Estimates for ideal, clean interfaces

{"compound": "PtSn2(110) (Fm-3m)/ScPtSb(100) (F-43m) interface", "method": "surrogate r²SCAN+rVV10", "remark": "this method failed a lab check: work of separation", "work of separation [J/m²]": 1.49}
{"compound": "Pnma Cr3C2(001) on Fd-3m La2Sn2O7(100)", "method": "surrogate r²SCAN+rVV10", "remark": "this method failed a lab check: work of separation", "work of separation [J/m²]": 2.02}
{"compound": "Cu3Au(111)/ZrO2(001) (baddeleyite structure) interface", "method": "surrogate r²SCAN+rVV10", "remark": "this method failed a lab check: a work of adhesion's change between two substrates", "work of separation [J/m²]": 0.9}
{"compound": "Fm-3m ScSe(100) on Pm-3n V3Sb(100)", "method": "surrogate r²SCAN+rVV10", "work of separation [J/m²]": 1.78}
{"compound": "HfMo2(100) (Fd-3m)/VTc(110) (Pm-3m) interface", "method": "surrogate r²SCAN+rVV10", "work of separation [J/m²]": 4.81}
{"compound": "SrSn(111) (Cmcm)/Hf2S(10-12) (P63/mmc) interface", "method": "surrogate r²SCAN+rVV10", "work of separation [J/m²]": 1.92}
{"compound": "Sn(100)/SiC(110) (zinc blende structure) interface", "method": "surrogate r²SCAN+rVV10", "remark": "this method failed its lab check", "work of separation [J/m²]": 1.83}
{"compound": "DyH2(111) (Fm-3m)/Nb5Te4(110) (I4/m) interface", "method": "surrogate r²SCAN+rVV10", "work of separation [J/m²]": 1.23}
{"compound": "Ni3Ge(100) (Pm-3m)/ZrSi2(021) (Cmcm) interface", "method": "surrogate r²SCAN+rVV10", "work of separation [J/m²]": 4.81}
{"compound": "HfIr3(100) (Pm-3m)/Ag2O3(010) (Fdd2) interface", "method": "surrogate r²SCAN+rVV10", "remark": "this method failed a lab check: work of separation", "work of separation [J/m²]": 7.5}
{"compound": "Pm-3m NdZn(100) on P-3m1 CaMg2As2(0001)", "method": "surrogate r²SCAN+rVV10", "remark": "this method failed a lab check: work of separation", "work of separation [J/m²]": 1.44}
{"compound": "In(101) on LiCl(110) (rock salt structure)", "method": "surrogate r²SCAN+rVV10", "remark": "this method failed a lab check: a work of adhesion's change between two substrates", "work of separation [J/m²]": 0.31}
{"compound": "Nb3Pt(110) (Pm-3n)/Sr2B2O5(101) (P21/c) interface", "method": "surrogate r²SCAN+rVV10", "remark": "this method failed a lab check: work of separation", "work of separation [J/m²]": 1.9}
{"compound": "Bi2GeO5(110) (Cmc21)/KF(100) (Fm-3m) interface", "method": "surrogate r²SCAN+rVV10", "work of separation [J/m²]": 0.41}
{"compound": "Nb5Si3(101) (I4/mcm)/MoO2(010) (P21/c) interface", "method": "surrogate r²SCAN+rVV10", "work of separation [J/m²]": 2.78}
{"compound": "Zr5Al3C(0001) (P63/mcm)/RbErS2(0001) (R-3m) interface", "method": "surrogate r²SCAN+rVV10", "remark": "this method failed a lab check: work of separation", "work of separation [J/m²]": 0.9}